Estimates, from a fitted model

For each compound: ML-estimated volume per atom [Å³]; ML-estimated Young's modulus [gigapascals]; ML-estimated thermal conductivity [W/mK]
Zn3Sb0.08As1.92 (P42/nmc): 21 74 2.67
niobium holmium titanium oxide NbHo2TiO7: 12.1 220 1.28
CoCa9RbP7O28: 12.9 110 2.26
CdCuSn: 19.7 80 87
DyFePO: 14.8 160 4.44
Te6S2I4O23F2: 16.6 45 1.15
Sr-In-Ni compound SrIn2Ni2: 21 72 30.9
FeC4F6: 13.8 19 2.26